{"compound": "TiIr2", "space_group": "Immm", "method": "ML-r²SCAN", "ρ_calc [g/cc]": 16}
{"compound": "Br2CdCu3Mg2O20Zn7", "space_group": "I4/mmm, No. 139", "method": "ML-r2SCAN+U", "ρ_calc [g/cc]": 5.8}
{"compound": "ScSn6Ta6", "space_group": "P6/mmm, No. 191", "method": "ML-r²SCAN", "ρ_calc [g/cc]": 11}
{"compound": "Ac2AsP", "space_group": "P63/mmc, No. 194", "method": "ML-r2SCAN+rVV10", "ρ_calc [g/cc]": 7.0}
{"compound": "B2Np2Re", "space_group": "P4/mbm, No. 127", "method": "ML-GGA-PBEsol", "ρ_calc [g/cc]": 16}
{"compound": "Al27AsN26", "space_group": "F-43m, No. 216", "method": "ML-B3LYP", "ρ_calc [g/cc]": 3.3}
{"compound": "C8GeSi7", "space_group": "P-4m2, No. 115", "method": "ML-r²SCAN", "ρ_calc [g/cc]": 3.6}
{"compound": "CuHfS3Sr", "space_group": "Cmcm, No. 63", "method": "ML-r2SCAN+rVV10", "ρ_calc [g/cc]": 6.0}